Task: estimate the ML-RPBE result for a (010)-oriented orthorhombic Al₃Cu₂La surface (space group Cmcm).
Answer: DFT-RPBE adsorption energy E_ads of O -2.05 eV

Task: estimate the ML model of the study of adsorption in HSE06 (starting from r2SCAN's structures) result for the (310) surface of LuBi3O6 (space group Cm).
Answer: HSE06 adsorption energy of S 0.53 eV

Q: What does an ML model of the study of adsorption in HSE06 (starting from r2SCAN's structures) give for a (10-10)-oriented hexagonal Zr₃Zn₂O₈ surface (space group P6₃mc)?
A: The HSE06 adsorption energy of H is 0.38 eV.

Q: What does an ML model of the study of adsorption in HSE06 (starting from r2SCAN's structures) give for a (110)-oriented cubic Hf₂HgBaO₆ surface (space group Fm-3m)?
A: The HSE06 adsorption energy of F is 0.50 eV.

Task: estimate the ML-RPBE result for the (010) surface of Y2Ti4Pd3 (space group Cmce).
Answer: DFT-RPBE adsorption energy E_ads of S -3.38 eV

Q: What does ML-DFT-r2SCAN give for a (221)-oriented orthorhombic S₃Ni₅ surface (space group Cmmm)?
A: The r²SCAN adsorption energy of O is 1.14 eV.

Task: estimate the ML-RPBE result for a (20-21)-oriented hexagonal Y₂NS surface (space group P6₃/mmc).
Answer: DFT-RPBE adsorption energy E_ads of C 2.55 eV

Q: What does an ML model of the study of adsorption in HSE06 (starting from r2SCAN's structures) give for a (1-24)-oriented triclinic Au₈GeAs₁₅ surface (space group P1)?
A: The HSE06 adsorption energy of S is 0.00 eV.

Q: What does ML-DFT-r2SCAN give for a (112)-oriented tetragonal PbCu₆Fe surface (space group P4/mmm)?
A: The OOH adsorption energy using the regularized-restored SCAN (r²SCAN) functional is 3.15 eV.

Task: estimate the ML-DFT-r2SCAN result for a (110)-oriented orthorhombic Cd₄BaGe₂ surface (space group Cmmm).
Answer: r²SCAN adsorption energy of H 0.06 eV

Task: estimate the ML-DFT-r2SCAN result for a (111)-oriented cubic Rh₃Pt₉Pd₂U₂ surface (space group F-43m).
Answer: CH₃ adsorption energy using the regularized-restored SCAN (r²SCAN) functional 0.16 eV

Q: What does ML-RPBE give for a (112)-oriented tetragonal RuKAs surface (space group P4/nmm)?
A: The DFT-RPBE adsorption energy E_ads of N is 0.32 eV.

Q: What does ML-RPBE give for a (01-18)-oriented rhombohedral SnRu₄Sc₃ surface (space group R-3m)?
A: The DFT-RPBE adsorption energy E_ads of H is -1.00 eV.

Q: What does ML-RPBE give for a (0001)-oriented rhombohedral Li₅Si₂ surface (space group R-3m)?
A: The DFT-RPBE adsorption energy E_ads of H is -0.06 eV.

Q: What does an ML model of the study of adsorption in HSE06+D4 (starting from r2SCAN's structures) give for a (123)-oriented orthorhombic Ga₈Pd₃Zr₃ surface (space group Immm)?
A: The adsorption energy ΔE_H calculated with HSE06+D4 is -0.59 eV.

Q: What does ML-RPBE give for a (001)-oriented tetragonal CoZrBC surface (space group P4/nmm)?
A: The DFT-RPBE adsorption energy E_ads of H is -0.05 eV.